These calculated values have been blurred a little, so none is exact

approximate HSE06 predicts that a complex of hafnium at a zirconium site and a V_Zr vacancy in monoclinic ZrO2 (remark: the host may rearrange around Hf_Zr–v_Zr(0); Hf_Zr–v_Zr can rearrange into a lower defect; the host may rearrange around v_Zr(0); v_Zr can rearrange into a lower defect) has a binding energy for all-neutral constituents of 0.23 eV.
approximate r2SCAN predicts that migration of interstitial Cl in GeO2 [P3121] (α-quartz, charge +1) has a migration barrier (along [0 0 1]) of 1.22 eV.